Estimates, from a fitted model

# ML-estimated mean atomic volume [Å³]; ML-estimated heat of formation [eV per atom]; ML-estimated Young modulus [gigapascals]; ML-estimated thermal conductivity [W/(cm K)]
Ba₅Gd₃Si₂C₃N₁₂ 16.58 -1.23 94 0.0229
NiBiW₂Se₈ 22.7 -0.37 55 0.0167
Na₂CdGeSe₄ (I4̄2m) 24.9 -0.84 31.7 0.0081
SrTiCu₄As₄O₁₇ 12.54 -1.67 102 0.0216
TeH₄Se₂O₁₀ 12.08 -0.94 37.9 0.0140
Mg3SiO4F1.85H0.15 10.33 -3.36 170 0.0499
PrSnSF 22.0 -2.38 71 0.083
MgBr₂O₁₀ 17.06 -0.23 24.5 0.0257
RbTiFeO₄ 16.40 -2.48 69 0.0256
Eu₂Mg₃Al 28.3 -0.22 50.0 0.075
YbSiBiO5 (Pbca) 13.16 -2.85 151 0.0275
CdAg₂O₂ 14.94 -0.62 57 0.0186
Ce₄FeSb₂Se₁₀ 25.5 -1.42 64 0.0075
Rb₂PdP₂Cl₂O₄ 21.2 -1.95 23.8 0.0132
AgK₄O₃N₂H₇ 13.87 -0.85 26.4 0.0124
Nb₉Mg₂S₆ 17.34 -0.87 160 0.055
KNbO₂ (P6₃/mmc) 12.73 -2.39 223 0.097
La3AgGeS7 23.0 -1.74 83 0.0095
Sn₄PRh₆ 16.33 -0.57 171 0.109
Ba8I7Se22 32.6 -1.12 30.0 0.0058
SrGa₃P 21.7 -0.56 81 0.148
Pd₂C 12.29 0.10 124 0.262
Br₃CaCs₄F₃₀Fe₃ 17.45 -2.05 23.0 0.0093
SnP₂H₁₈C₆F₄ 10.30 -0.48 12.8 0.0139